# A fitted model's guesses for real and hypothetical materials (not first-principles results)

orthorhombic Ga4Ge8Se9 (Pmmn, orthorhombic) by ML-HSE06 → estimated E_gap 0.79 eV
monoclinic MnO5ScV (P21/c, monoclinic) by ML-HSE06 → estimated E_gap 2.92 eV
orthorhombic C2H10CrN2O4 (P212121, orthorhombic) by ML-HSE06 → estimated E_gap 4.70 eV
orthorhombic F22KrNb4 (Pnnm, orthorhombic) by ML-HSE06 → estimated E_gap 5.72 eV
CaLu4Se5 (C2/m) by ML-HSE06 → estimated E_gap 0.00 eV
tetragonal BiFNiO2 (P4mm, tetragonal) by ML-HSE06+D3 → estimated E_gap 2.72 eV
trigonal CaIrO6Sc (P-31c, trigonal) by ML-HSE06 → estimated E_gap 0.09 eV
orthorhombic Br3CdH4N (Pmc21, orthorhombic) by ML-HSE06 → estimated E_gap 3.90 eV
monoclinic BiLuNa2Se4 (P2/m, monoclinic) by ML-HSE06 → estimated E_gap 2.29 eV
Al32SbN31 (P-43m) by ML-HSE06 → estimated E_gap 1.96 eV
Ga2Si3O9 (P-1) by ML-HSE06 → estimated E_gap 5.94 eV
orthorhombic Cl4In2Mn (Pbam, orthorhombic) by ML-GW (G0W0 from r2SCAN) → estimated E_gap 3.03 eV
Fr2CaIBr3 (C2/m) by ML-HSE06 → estimated E_gap 4.95 eV
orthorhombic Mg10N11Sc3Zr (Iba2, orthorhombic) by ML-G0W0 with spin-orbit coupling → estimated E_gap 2.78 eV
triclinic In13Na3P12Rb6Te6 (P-1, triclinic) by ML-HSE06 → estimated E_gap 1.57 eV
hexagonal AlB4C4Li (P63mc, hexagonal) by ML-HSE06 → estimated E_gap 1.55 eV